Rough figures, taken from calculations and perturbed at random.

Applied to a C–Cl defect pair (C_S–Cl_S) in 2H-MoS₂ (P6₃/mmc, no. 194), approximate HSE06 gives the binding energy (positive if they attract) (between neutral defects) as about 1.20 eV.
Entry for Ge on Si's site next to interstitial O in beta-Si3N4 (P63/m): approximate HSE06 binding energy (positive if they attract) (between neutral defects) = about -0.14 eV.
The approximate HSE06 number for the binding energy (positive if they attract) (between neutral defects) of a N–Si defect pair (N_O–Si_Al) in theta-Al₂O₃ is 4.86 eV.
Evaluating the binding energy (positive if they attract) (between neutral defects) for Sn on Si's site next to interstitial H in alpha-quartz SiO2 (P3221) with approximate HSE06 gives about 1.48 eV.
At the approximate HSE06 level, the binding energy (positive if they attract) (between neutral defects) for B on C's site next to Sn on C's site in C (Fd-3m) is about 1.1 eV.
The predicted binding energy (positive if they attract) (between neutral defects) for a Hf–F defect pair (Hf_In–Fᵢ) in bixbyite In₂O₃ (remark: Hf_In–F_i can rearrange into a lower defect; F_i can rearrange into a lower defect), using approximate HSE06, is about 2.55 eV.
The approximate HSE06 value of the binding energy (positive if they attract) (between neutral defects) for Sr on Hf's site next to Sr on Hf's site in monoclinic HfO2 (P21/c) (remark: the host may rearrange around Sr_Hf–Sr_Hf(0); the host may rearrange around Sr_Hf(0)) is about 1.08 eV.
Going by approximate HSE06, the binding energy (positive if they attract) (between neutral defects) for an Y–vacancy defect pair (Y_Sn–V_Sn) in α-SnO should be about 0.89 eV.
